These calculated values have been blurred a little, so none is exact

antiferrodistortive strontium titanium oxide, Al substitutional on Ti neighboring a Mg substitutional on Ti by approximate HSE06 (remark: sensitive to the host's soft mode; the perfect host can distort, which the reference lacks) => pair binding energy (> 0 is attractive) for (Al(Ti)–Mg(Ti))^3- formed from Al(Ti)^- + Mg(Ti)^2- -0.52 eV
sapphire (aluminium oxide), Hf substitutional on Al neighboring an O monovacancy by approximate HSE06 => pair binding energy (> 0 is attractive) for (Hf(Al)–V(O))^2- formed from Hf(Al)^- + V(O)^- 3.27 eV
orthorhombic disilicon dinitride oxide (Si2N2O) [Cmc2_1, orthorhombic], B substitutional on Si neighboring a P substitutional on Si by approximate HSE06 => pair binding energy (> 0 is attractive) for (B(Si)–P(Si))^0 formed from B(Si)^- + P(Si)^+ 0.93 eV
wurtzite gallium(III) nitride [P6_3mc, hexagonal], Al substitutional on Ga neighboring an As substitutional on N by approximate HSE06 => pair binding energy (> 0 is attractive) for (Al(Ga)–As(N))^+ formed from Al(Ga)^0 + As(N)^+ 0.12 eV
monoclinic gallia, Ge substitutional on Ga neighboring a Si substitutional on Ga by approximate HSE06 => pair binding energy (> 0 is attractive) for neutral defects -0.82 eV
m-zirconium oxide, Ta substitutional on Zr neighboring an O monovacancy by approximate HSE06 => pair binding energy (> 0 is attractive) for (Ta(Zr)–V(O))^0 formed from Ta(Zr)^0 + V(O)^0 0.57 eV
monoclinic hafnium dioxide [P2_1/c, monoclinic], Sn substitutional on Hf neighboring a W substitutional on Hf by approximate HSE06 (remark: some electrons of W_Hf(-3) may be the host's own) => pair binding energy (> 0 is attractive) for Fermi level at the conduction band minimum -0.83 eV
zircon (ZrSiO4), F substitutional on O neighboring a Si monovacancy by approximate HSE06 (remark: F_O–v_Si can rearrange into a lower defect; v_Si(0) can rearrange into a lower defect; the host may rearrange around v_Si(0); v_Si can rearrange into a lower defect) => pair binding energy (> 0 is attractive) for neutral defects 5.96 eV
molybdenite (molybdenum(IV) sulfide) [P6_3/mmc, hexagonal], Re substitutional on Mo neighboring a Mo monovacancy by approximate HSE06 (remark: the donor level of Re_Mo is probably too deep; v_Mo(-3) may not be converged) => pair binding energy (> 0 is attractive) for Fermi level at the conduction band minimum 0.99 eV
4H-carborundum [P6_3mc, hexagonal], As substitutional on Si neighboring a Be substitutional on Si by approximate HSE06 => pair binding energy (> 0 is attractive) for (As(Si)–Be(Si))^- formed from As(Si)^+ + Be(Si)^2- 1.14 eV
α-beryllia, Li substitutional on Be neighboring a Be monovacancy by approximate HSE06 (remark: Li_Be–v_Be can rearrange into a lower defect) => pair binding energy (> 0 is attractive) for (Li(Be)–V(Be))^0 formed from Li(Be)^- + V(Be)^+ 0.86 eV
monoclinic ordered Hf0.5Zr0.5O2 [Pc, monoclinic], Mg substitutional on Hf neighboring interstitial H, an ordered alloy by approximate HSE06 (remark: the host may rearrange around Mg_Hf(0)) => pair binding energy (> 0 is attractive) for neutral defects 4.54 eV
wurtzite aluminium nitride, Ge substitutional on Al neighboring a Li substitutional on Al by approximate HSE06 => pair binding energy (> 0 is attractive) for (Ge(Al)–Li(Al))^+ formed from Ge(Al)^+ + Li(Al)^0 0.37 eV
C-type scandium(III) oxide, Mg substitutional on Sc neighboring a N substitutional on O by approximate HSE06 => pair binding energy (> 0 is attractive) for (Mg(Sc)–N(O))^2+ formed from Mg(Sc)^- + N(O)^3+ 2.13 eV
zinc-blende aluminium arsenide, Si substitutional on Al neighboring an As monovacancy by approximate HSE06 (remark: Si_Al–v_As can rearrange into a lower defect) => pair binding energy (> 0 is attractive) for (Si(Al)–V(As))^0 formed from Si(Al)^+ + V(As)^- 0.23 eV
tetragonal hafnium orthosilicate (HfSiO4) [I4_1/amd, tetragonal], B substitutional on Si neighboring a Ti substitutional on Hf by approximate HSE06 => pair binding energy (> 0 is attractive) for Fermi level in the middle of the gap 0.49 eV
α-quartz silicon dioxide, N substitutional on O neighboring an O monovacancy by approximate HSE06 (remark: N_O–v_O(0) has rearranged away from the named sites) => pair binding energy (> 0 is attractive) for (N(O)–V(O))^0 formed from N(O)^0 + V(O)^0 2.22 eV
α-SnO [P4/nmm], K on Sn's site next to a vacancy of Sn by approximate HSE06 => pair binding energy (> 0 is attractive) for Fermi level at the valence band maximum 0.06 eV
diamond (carbon), Mg substitutional neighboring a P substitutional by approximate HSE06 => pair binding energy (> 0 is attractive) for neutral defects 3.88 eV
rutile stannic oxide [P4_2/mnm, tetragonal], Zn substitutional on Sn neighboring a Zn substitutional on Sn by approximate HSE06 (remark: the host may rearrange around Zn_Sn–Zn_Sn(0)) => pair binding energy (> 0 is attractive) for (Zn(Sn)–Zn(Sn))^0 formed from Zn(Sn)^0 + Zn(Sn)^0 2.79 eV
cuprite dicopper oxide, N substitutional on O neighboring interstitial H by approximate HSE06 (remark: the host may rearrange around H_i(-1)) => pair binding energy (> 0 is attractive) for Fermi level at the conduction band minimum 0.13 eV
monoclinic indium gallium zinc oxide (InGaZnO4) [P2/m, monoclinic], Al substitutional on Ga neighboring the O self-interstitial, an ordered alloy by approximate HSE06 => pair binding energy (> 0 is attractive) for (Al(Ga)–O(i))^2+ formed from Al(Ga)^0 + O(i)^+ + h⁺ 0.8 eV
cubic gallium(III) arsenide, S substitutional on As neighboring an As monovacancy by approximate HSE06 (remark: S_As–v_As(-1) can rearrange into a lower defect; the host may rearrange around S_As–v_As(-1); S_As–v_As can rearrange into a lower defect; v_As can rearrange into a lower defect) => pair binding energy (> 0 is attractive) for Fermi level at the conduction band minimum 0.37 eV
diamond cubic elemental silicon, In–vacancy pair by approximate HSE06 => pair binding energy (> 0 is attractive) for (In(Si)–V(Si))^0 formed from In(Si)^- + V(Si)^+ 2.42 eV
beta-trisilicon tetranitride, antisite Si on the N sublattice neighboring antisite Si on the N sublattice by approximate HSE06 (remark: Si_N–Si_N(-4) may not be converged; some electrons of Si_N–Si_N(-4) may be the host's own) => pair binding energy (> 0 is attractive) for Fermi level at the conduction band minimum 1.13 eV
zinc-blende indium(III) phosphide [F-43m, cubic], C substitutional on P neighboring a Cd substitutional on In by approximate HSE06 (remark: C_P–Cd_In can rearrange into a lower defect) => pair binding energy (> 0 is attractive) for (C(P)–Cd(In))^2- formed from C(P)^- + Cd(In)^- -0.98 eV
hexagonal lanthanum(III) oxide, O self-interstitial neighboring the O self-interstitial by approximate HSE06 => pair binding energy (> 0 is attractive) for (O(i)–O(i))^0 formed from O(i)^0 + O(i)^0 -0.45 eV
cubic Y2O3 [Ia-3], Al on Y's site next to N on O's site by approximate HSE06 => pair binding energy (> 0 is attractive) for (Al(Y)–N(O))^3+ formed from Al(Y)^0 + N(O)^3+ 2.55 eV